{"formula": "monoclinic AuSc₈Cu₁₆Y₇Te₃₂", "sg": "#12", "xc": "ML-HSEsol", "predicted Eg [eV]": 0.55}
{"formula": "cubic SrRb₆I₈", "sg": "#225", "xc": "ML-hybrid DFT (HSE06)", "predicted Eg [eV]": 4.94}
{"formula": "monoclinic Ba₂GeTe₂S₂", "sg": "#11", "xc": "ML-hybrid DFT (HSE06)", "predicted Eg [eV]": 1.51}
{"formula": "orthorhombic Co₂AlZr₄", "sg": "#63", "xc": "ML-hybrid DFT (HSE06)", "predicted Eg [eV]": 0.00}
{"formula": "orthorhombic Y₆La₃As₅O₅", "sg": "#25", "xc": "ML-hybrid DFT (HSE06)", "predicted Eg [eV]": 0.00}
{"formula": "tetragonal EuLi₄N₂", "sg": "#141", "xc": "ML-hybrid DFT (HSE06)", "predicted Eg [eV]": 0.34}
{"formula": "monoclinic Ru₂CoSr₆O₁₂", "sg": "#12", "xc": "ML-hybrid DFT (HSE06)", "predicted Eg [eV]": 1.32}
{"formula": "orthorhombic Pd₃K₂O₄", "sg": "#70", "xc": "ML-hybrid DFT (HSE06)", "predicted Eg [eV]": 2.59}
{"formula": "orthorhombic Ga₄Zn₄Hf₃", "sg": "#71", "xc": "ML-hybrid DFT (HSE06)", "predicted Eg [eV]": 0.00}
{"formula": "tetragonal NpTeMn", "sg": "#129", "xc": "ML-hybrid DFT (HSE06)", "predicted Eg [eV]": 0.38}
{"formula": "K4TiSi7P12", "sg": "Pca21", "xc": "ML-hybrid DFT (HSE06)", "predicted Eg [eV]": 1.52}
{"formula": "monoclinic MgAs₂Bi₂O₈", "sg": "#15", "xc": "ML-hybrid DFT (HSE06)", "predicted Eg [eV]": 4.35}
{"formula": "monoclinic W₂NdPrN₆", "sg": "#7", "xc": "ML-DD-r²SCANH with spin-orbit coupling", "remark": "4f levels left out", "predicted Eg [eV]": 1.50}
{"formula": "tetragonal TlHgH", "sg": "#139", "xc": "ML-hybrid DFT (HSE06)", "predicted Eg [eV]": 0.00}
{"formula": "hexagonal MgGd₄Ge₃O₁₃", "sg": "#173", "xc": "ML-hybrid DFT (HSE06)", "predicted Eg [eV]": 5.48}
{"formula": "orthorhombic Ba₄SiAs₄", "sg": "#39", "xc": "ML-DD-RSH-CAM with spin-orbit coupling", "predicted Eg [eV]": 1.31}
{"formula": "rhombohedral Ga₄SiSe₈", "sg": "#160", "xc": "ML-HSEsol", "predicted Eg [eV]": 0.55}
{"formula": "rhombohedral Sn₃Cu₃Ge₃As₂N₆", "sg": "#166", "xc": "ML-hybrid DFT (HSE06)", "predicted Eg [eV]": 0.00}
{"formula": "triclinic C₁₁H₈N₃CoO₄", "sg": "#2", "xc": "ML-hybrid DFT (HSE06)", "predicted Eg [eV]": 3.39}
{"formula": "orthorhombic AlGaAuSc", "sg": "#47", "xc": "ML-hybrid DFT (HSE06)", "predicted Eg [eV]": 0.00}
{"formula": "rhombohedral KBa₂CrO₈Sb", "sg": "#160", "xc": "ML-hybrid DFT (HSE06)", "predicted Eg [eV]": 4.01}
{"formula": "tetragonal HfBa₂Te₂S₂", "sg": "#139", "xc": "ML-hybrid DFT (HSE06)", "predicted Eg [eV]": 0.77}
{"formula": "tetragonal ReRb₃H₈", "sg": "#121", "xc": "ML-hybrid DFT (HSE06)", "predicted Eg [eV]": 3.42}
{"formula": "triclinic TiMgAg₂Se₄", "sg": "#2", "xc": "ML-hybrid DFT (HSE06)", "predicted Eg [eV]": 1.45}